These calculated values have been blurred a little, so none is exact

HfO2 [Pca21], Ti_Hf substitution paired with a Hf vacancy by approximate HSE06 (remark: the host may rearrange around Ti_Hf–v_Hf(-1); Ti_Hf–v_Hf can rearrange into a lower defect; the host may rearrange around v_Hf(-1); v_Hf can rearrange into a lower defect) → binding energy (positive if they attract) (Ti_Hf(0) + v_Hf(-1) → Ti_Hf–v_Hf(-1)) 0.33 eV